{"compound": "Au", "space_group": "Fm-3m", "system": "dilute Cd solute", "method": "ML-r2SCAN", "heat of solution from its element [eV]": -0.66}